Machine-learning estimates (not first-principles results).

We ran ML-r²SCAN on Sc<sub>2</sub>Ge<sub>2</sub>S<sub>3</sub> [P1] and found that its estimated band gap is 0.00 eV.